Machine-learning estimates, not calculations

I4/mcm CoSn2(100) on P63/mmc Sm(0001)
functional: ML-r2SCAN+rVV10
interface separation energy: 2.46 J/m²

rhombohedral KDyS2(0001) covered by rhombohedral TlSbTe2(0001)
functional: ML-r2SCAN+rVV10
interface separation energy: 0.47 J/m²

F-43m AlSb(110) on P63/mmc AgCoO2(10-10)
functional: ML-r2SCAN+rVV10
interface separation energy: 1.4 J/m²

Pm-3m SrTiO3(110) on Fd-3m ZnAl2O4(110)
functional: ML-r2SCAN+rVV10
interface separation energy: 2.84 J/m²